Estimated by a model fitted to DFT

{"compound": "WS2", "space_group": "P63/mmc", "system": "In migration by the interstitial mechanism, bulk 2H, charge +3", "method": "ML-r²SCAN", "migration barrier [eV]": 1.3}
{"compound": "AlN", "system": "Mn on the Al site next to a Li interstitial", "method": "surrogate HSE", "remark": "shallow levels aren't counted", "transition level below conduction band (+3/+2) [eV]": 5.6}